Surrogate-model predictions

compound, theory, remark, work of separation [J/m²]
P63/mmc AlTi4N3 (0001)/R-3m KErS2 (0001), ML-predicted r²SCAN+rVV10, this method failed a lab check: work of separation, 0.44
Pm-3m LaZn(111) on Fm-3m Ir(111), ML-predicted r²SCAN+rVV10, -, 3.62
I4/mmm Pt2Si (101)/P2/c ScNbO4 (010), ML-predicted r²SCAN+rVV10, this method failed a lab check: work of separation, 0.73
Fm-3m LaBi (100)/Fd-3m LuRh2 (100), ML-predicted r²SCAN+rVV10, -, 1.99
Pnma TiSi (001)/P-6m2 WN (0001), ML-predicted r²SCAN+rVV10, -, 5.14
Cu (111)/Ni2B (112) interface, ML-predicted r²SCAN+rVV10, "this method has passed no lab check, and failed one on pairs that react", 3.56
Im-3m Nb (100)/Pmn21 Ag3PS4 (100), ML-predicted r²SCAN+rVV10, this method failed a lab check: work of separation, 3.65
Cmcm VB (010)/R-3m Ba2NF (01-12), ML-predicted r²SCAN+rVV10, this method failed a lab check: work of separation, 0.55